Neural-network predictions for known or invented materials (not simulated directly).

amorphous Ge50As19Te31 (at.%)
functional: ML-r2SCAN
remark: a learned potential made the glass
static relative permittivity: 27

amorphous La49Al31Ga20 oxide
functional: ML-r2SCAN
remark: a learned potential made the glass
static relative permittivity: 17

amorphous Co62Si38 oxide
functional: ML-r2SCAN
remark: a learned potential made the glass
static relative permittivity: 8

amorphous (In2O3)0.835(TiO2)0.165
functional: ML-r2SCAN
remark: a learned potential made the glass
static relative permittivity: 17

amorphous B44Ca40Al16 oxide
functional: ML-r2SCAN
remark: a learned potential made the glass
static relative permittivity: 8

amorphous 37P2O5–31.1Al2O3–31.9TiO2 (mol%)
functional: ML-r2SCAN
remark: a learned potential made the glass
static relative permittivity: 7.0

amorphous (SnO2)0.795(B2O3)0.12(Al2O3)0.084
functional: ML-r2SCAN
remark: a learned potential made the glass
static relative permittivity: 12

amorphous (SiO2)0.789(Y2O3)0.111(BaO)0.1
functional: ML-r2SCAN
remark: a learned potential made the glass
static relative permittivity: 7.4

amorphous (Al2O3)0.55(SiO2)0.264(SrO)0.186
functional: ML-r2SCAN
remark: a learned potential made the glass
static relative permittivity: 8

amorphous (HfO2)0.642(TiO2)0.218(MgO)0.104(Ta2O5)0.036
functional: ML-r2SCAN
remark: a learned potential made the glass
static relative permittivity: 20

amorphous (GeO2)0.72(ZnO)0.28
functional: ML-r2SCAN
remark: a learned potential made the glass
static relative permittivity: 8

amorphous (La2O3)0.492(Al2O3)0.203(WO3)0.305
functional: ML-r2SCAN
remark: a learned potential made the glass
static relative permittivity: 19

amorphous Nb42Ge36W12In10 oxide
functional: ML-r2SCAN
remark: a learned potential made the glass
static relative permittivity: 12

amorphous Zr58Mo42 oxide
functional: ML-r2SCAN
remark: a learned potential made the glass
static relative permittivity: 18

amorphous S23As6Te71
functional: ML-r2SCAN
remark: a learned potential made the glass
static relative permittivity: 31

amorphous Hf50Co50 (mass density 2.644 g cm⁻³)
functional: ML-r2SCAN
remark: a learned potential made the glass
static relative permittivity: 17